# Estimates from a network trained on simulations for known or invented materials (not calculations)

Tb and Rh on each other's sites in TbRhO3 in Pnma (charge: 0) was studied in ML-r2SCAN, where its energy to exchange two nearby atoms equals 2.80 eV.
The (Cs_Mg + Mg_Cs) defect complex in Cs6MgSnPb3S12O5 in I4_1/a, No. 88 (charge: 0) was studied in ML-r2SCAN, where its energy to exchange two nearby atoms equals 2.21 eV.